Rough figures, taken from calculations and perturbed at random.

The short answer is that the approximate r²SCAN lowest energy found relative to the nearest-neighbour configuration for defects 4.35 Å apart in charge state +1 for the V_C-N_C associate in 4H-SiC is about 0.22 eV.
In the approximate r²SCAN description of the V_O-La_Zr associate in m-ZrO2, the lowest energy found relative to the nearest-neighbour configuration for defects 4.31 Å apart in charge state +1 is 1.17 eV.
As for the N_O-Al_Hf associate in o-HfO2 (Pca21, No. 29), the lowest energy found relative to the nearest-neighbour configuration for defects 4.0 Å apart in charge state -2 with approximate r²SCAN comes out at about -0.1 eV.
With approximate r²SCAN, the lowest energy found relative to the nearest-neighbour configuration for defects 4.09 Å apart in charge state -3 for the La_Zr-C_O associate in ordered Hf0.5Zr0.5O2 (Pc, No. 7, long-range-ordered alloy) is -0.7 eV.
The approximate r²SCAN number for the lowest energy found relative to the nearest-neighbour configuration for defects 3.74 Å apart in charge state -2 of the Li_Ga-As_N associate in hexagonal GaN (remark: As_N–Li_Ga can rearrange into a lower defect) is 0.46 eV.
In the case of Al on Si's site next to N on O's site in Si2N2O (Cmc21), the lowest energy found relative to the nearest-neighbour configuration for defects 3.76 Å apart in charge state -2 from approximate r²SCAN is -0.86 eV.
In the case of the Y_Al-B_Al associate in wurtzite AlN (P63mc, No. 186), the lowest energy found relative to the nearest-neighbour configuration for defects 4.37 Å apart in charge state 0 from approximate r²SCAN is about 0.37 eV.
